* Ta3N5 (space group Cmcm): ML-DD-RSH-CAM predicted bandgap 2.3 eV